Please note that all values here are machine-learned estimates of the indicated method's results, not actual calculations or measurements. Some random noise has been added.

Result for the Pd (111)-on-RuO<sub>2</sub> (110) (rutile structure) interface carrying 14.0 atoms of F per square nanometre (remark: not checked against measurements), surrogate DFT (r2SCAN) level, relaxed film-substrate work of separation: 0.87 J m⁻².
The pairing energy for neutral defects (positive = bound) that surrogate hybrid DFT (HSE06) assigns to Au_Al–Co_Al in θ-aluminium oxide is about 0.58 eV.
For the Hf interstitial at the interface of SiGe (110) with an overlayer of Co (hcp) (remark: an idealized interface), we find the surrogate DFT (r2SCAN) best-site segregation energy (interface minus semiconductor interior) to be -3.0 eV.
For a system consisting of TiN (001) bonded to ZrO<sub>2</sub> (210) (polar orthorhombic hafnia structure) with 12.1 B atoms per square nanometre in between (remark: not checked against measurements), the surrogate DFT (r2SCAN) work of separation after relaxation is about 0.8 J m⁻².
The predicted binding energy (positive if they attract) (between neutral defects) for the chlorine–boron complex (Cl_O–B_Sn) in rutile SnO2, using surrogate hybrid DFT (HSE06), is about 4.4 eV.
For a system consisting of P on a host lattice site at the Ge (001) face beneath a layer of Ca<sub>5</sub>Ge<sub>3</sub> (remark: an idealized interface), the surrogate DFT (r2SCAN) segregation energy per dopant atom is -1.7 eV.
For Mo (110) bonded to V-terminated SrVO<sub>3</sub> (001) (cubic perovskite structure) with 4.6e14 B atoms per square centimetre in between (remark: not checked against measurements), the relaxed separation work (lower of the values for leaving the impurity on the film or on the substrate) expected from surrogate DFT (r2SCAN) is about 2.1 J m⁻².
For reference, the surrogate hybrid DFT (HSE06) binding energy (positive if they attract) (between neutral defects) for a hydrogen-on-silicon substitution next to the sulfur interstitial in zinc-blende Si$_{0.5}$Ge$_{0.5}$ (atomically ordered alloy) is 3.0 eV.
For Nb incorporated on the Ga sublattice paired with H incorporated on the Sb sublattice in GaSb, we find the surrogate hybrid DFT (HSE06) complex binding energy for neutral defects (positive means attraction) to be 2.0 eV.
The impurity-modified work of separation that surrogate r2SCAN+rVV10 assigns to the Au (111)/HfO<sub>2</sub> (-111) (baddeleyite structure) stack with 9.2e14 Cl atoms per square centimetre between the layers (remark: this method failed a lab check: a work of adhesion's change between two substrates) is about 0.64 J m⁻².
The binding energy E_b for neutral defects (energy cost of separating the pair) for Ta in an interstitial position next to Ta in an interstitial position in zinc blende ZnTe, according to surrogate hybrid DFT (HSE06), is about 2.2 eV.
System: Si at a site normally held by Se directly beside the As_Se substitutional defect in 1L-WSe<sub>2</sub> (remark: all defects neutral); functional: surrogate hybrid DFT (HSE06); defect-defect binding energy: about 0.6 eV.
Note that the surrogate hybrid DFT (HSE06) interstitial-to-cluster binding energy for an interstitial Mn atom attached to the B3V complex in silicon-I (remark: all defects neutral) is 3.11 eV.
Modelling a single Ni atom replacing Mo directly beside substitutional Ni on the Mo site in 1L-MoS<sub>2</sub> with surrogate hybrid DFT (HSE06), one finds that the neutral complex binding energy is 1.23 eV.
According to surrogate hybrid DFT (HSE06), the association energy (positive means attraction) for neutral defects for As on Te's site next to As on Zn's site in ZnTe (F-43m) equals 2.2 eV.
For an interstitial Cu atom at the junction of ZrRh<sub>3</sub> and Ge (110) (remark: an idealized interface), surrogate DFT (r2SCAN) gives the solute segregation energy (energy with the dopant at its preferred interface site less that with it in the semiconductor) as about -2.01 eV.
For the Sn (100)/TiSi<sub>2</sub> (001) (C49 structure) interface with 7.4 atoms/nm² of Si (remark: not checked against measurements), the surrogate DFT (r2SCAN) work of separation after relaxation is 0.8 J m⁻².
